Machine-learning estimates, not calculations

SrCuAs(0001) on a Li3P(10-10) substrate was studied in surrogate r²SCAN+rVV10, where its work of separation equals 1.2 J/m².
TiRe(111) on a Li2Te(111) substrate was studied in surrogate r²SCAN+rVV10 (remark: this method failed a lab check: work of separation), where its work of separation equals 1.7 J/m².
Fm-3m Al(111) on P63/mmc C(0001) was studied in surrogate r²SCAN+rVV10, where its work of separation equals 0.2 J/m².
Within surrogate r²SCAN+rVV10, Nb3Se4(10-10) on a Pt2Ge(10-10) substrate is found to have a work of separation of 1.7 J/m².